| compound | theory | remark | work of separation [J/m²] |
|---|---|---|---|
| Pnnm CuSe2(010) deposited on F-43m SrPtSb(110) | ML-r2SCAN+rVV10 | this method failed a lab check | 1.3 |
| P-4m2 Si3Ge(112) [diamond structure (110)] deposited on Pnma YScO3(100) | ML-r2SCAN+rVV10 | this method failed a lab check | 1.9 |
| I4/mcm CuAl2(110) deposited on I4/mmm Tb2O2Te(102) | ML-r2SCAN+rVV10 | this method failed a lab check | 1.1 |
| Ia-3 La2O3(110) deposited on R-3c TeO3(01-12) | ML-r2SCAN+rVV10 | this method failed a lab check | 1.6 |